Estimated by a model fitted to DFT

When Im-3m W (111)/P4/nmm WO3 (001) is calculated with ML-predicted r2SCAN+rVV10 (remark: this method failed a lab check: work of separation), the work of separation (WoS) is 1.65 J/m2.
When P-6m2 ZrTe (10-10)/I4_1/amd Sn (101) is calculated with ML-predicted r2SCAN+rVV10, the work of separation (WoS) is 0.53 J/m2.
When P6_3/mmc Tb (10-10)/Cmcm VB (010) is calculated with ML-predicted r2SCAN+rVV10, the work of separation (WoS) is 3.9 J/m2.
We ran ML-predicted r2SCAN+rVV10 on Fm-3m VN(100) on Pm-3m RuAl(111) and found that its work of separation (WoS) is 3.04 J/m2.